According to ML-r²SCAN, PdMnCr2 (P4/mmm, #123) has an interband ε2 (5 eV) of 8.15.
According to ML-r²SCAN, Sn3Ni2Mg (C2/m, #12) has an interband ε2 (5 eV) of 7.73.
At the ML-r²SCAN level, AlPdCu2Te4 (I-42m, #121) shows an interband ε2 (5 eV) of 8.7.
According to ML-r²SCAN, Co3Ni12Pt (P4/mmm) has an interband ε2 (5 eV) of 4.65.